Neural-network predictions for materials that may not exist (not first-principles results).

With ML-r2SCAN, we obtain for the (0001) surface plane of Ge3 Mn1 Ni5 [P6_3/mcm] a tensile surface stress averaged over directions of 2.22 N/m.

Calculations on the Nb3Au2/Cd2SeTe (110) contact with ML-r2SCAN with HSE06 band edges (remark: this method failed a lab check) yield a hole barrier of 1.24 eV.

Calculations on LaMg3Co [P21/m] with ML-r2SCAN yield a mean sound speed of 2.42 km/s.

Calculations on AgAuI2 [Cc] with ML-r2SCANh yield a volume of 34.8 Å³/atom.